monoclinic W2YCsO8 (space group P2/c, no. 13) by ML-DFT-r2SCAN → birefringence 0.104
monoclinic ordered Ba2AsI0.5Br0.5 (space group Cc, no. 9) by ML-r²SCAN, of the electrons alone, at long wavelengths → birefringence 0.043
hexagonal AuLa3GeS7 (space group P6_3, no. 173) by ML-DFT-HSE06 → birefringence 0.042
C6H3KIn2O4 (space group Cc) by ML-DFT-HSE06 → birefringence 0.193
Y2CoAlO6 (space group P21/c) by ML-DFT-HSE06 → birefringence 0.031
triclinic ZnTaSrAsO7 (space group P-1, no. 2) by ML-DFT-HSE06 → birefringence 0.106
cubic lutetium scandium oxide (space group Pn-3, no. 201) by ML-DFT-HSE06 → birefringence 0.012
monoclinic RuTi2O6 (space group C2/c, no. 15) by ML-HSE06, of the electrons alone, at long wavelengths → birefringence 0.335
rhombohedral NiOHF (space group R3m, no. 160) by ML-r²SCAN+U and HSE06 → birefringence 0.027
hexagonal V3Sr2O8 (space group P6_3, no. 173) by ML-DFT-HSE06 → birefringence 0.315
orthorhombic silver sesquioxide (space group Fdd2, no. 43) by ML-r²SCAN, of the electrons alone, at long wavelengths → birefringence 0.817
GeMoS3 (space group P63/mmc) by ML-HSE06+D3, of the electrons alone, at long wavelengths → birefringence 1.136